{"compound": "ZrIr₂/β-Ga₂O₃(010)", "method": "ML-DFT (r2SCAN)", "interfacial energy [J/m2]": 0.53}
{"compound": "monolayer SnO on Rh(100)", "method": "ML-r²SCAN+rVV10", "ideal work of separation (unrelaxed) [J/m2]": 2.68}
{"compound": "Fe₅PdPt₁₃C₂", "space_group": "No. 26", "method": "ML-DFT (LDA)", "bulk modulus B [GPa]": 261}
{"compound": "CuWOs", "space_group": "No. 74", "system": "(101) surface", "method": "ML-DFT (r2SCAN)", "WF [eV]": 4.64}
{"compound": "NaDyScTaO₆", "space_group": "No. 7", "method": "ML-DFT (LDA)", "clamped-ion dielectric permittivity ε(∞)": 4.43}
{"compound": "Sr(111) deposited on Sc₂Si₂O₇(110) (thortveitite structure)", "method": "ML-r²SCAN+rVV10 with HSE06 band edges", "φ_Bn [eV]": 0.97}
{"compound": "bcc calcium", "system": "Hf at infinite dilution", "method": "ML-DFT (r2SCAN)", "solution enthalpy referenced to the pure solute element [eV]": 1.29}
{"compound": "a-HfSiO₄ covered by V, with 2 interfacial O atoms per nm²", "method": "ML-DFT (r2SCAN)", "remark": "a learned potential made the glass", "work of separation W_sep without relaxation [J/m2]": 2.22}
{"compound": "NaZnSnSb", "space_group": "P61", "system": "Pr on Sn's site", "method": "ML-r²SCAN with HSE06 band edges", "remark": "further charges may be stable; 4f levels left out", "donor level (+/0) above E_v [eV]": 0.34}
{"compound": "RhSn", "space_group": "C2/m", "system": "(001) surface", "method": "ML-DFT (r2SCAN)", "WF [eV]": 4.47}
{"compound": "Sb(0001) deposited on PtSi(210) (MnP structure)", "method": "ML-r²SCAN+rVV10", "remark": "this method failed a lab check", "ideal work of separation (W_sep) [J/m2]": 0.99}
{"compound": "Li₂HAt", "space_group": "No. 129", "method": "ML-DFT (r2SCAN)", "average electron effective mass [m₀]": 0.49}
{"compound": "PdGaTeO6", "space_group": "C2/c", "system": "(001) surface, from the bulk band edges", "method": "ML-DFT (r2SCAN)", "E_vac − E_VBM [eV]": 6.54}
{"compound": "LiNO₃·3H₂O", "space_group": "No. 63", "system": "migration of the H interstitial, ion charge: 2, path: the easiest", "method": "ML-r²SCAN on a learned potential's paths", "E_mig [eV]": 0.41}
{"compound": "BeZn₆Hg₂S₉", "space_group": "No. 2", "system": "at 300 K", "method": "ML-r²SCAN+rVV10", "lattice contribution to thermal conductivity in the isotopically pure limit [W m⁻¹ K⁻¹]": 2.83}
{"compound": "amorphous hafnium titanium calcium oxide (Hf₀.₄₆Ti₀.₃₂Ca₀.₂₂O₁.₇₈)", "method": "ML-r²SCAN+rVV10", "remark": "a learned potential made the glass", "mass per unit volume [g/cc]": 6.39}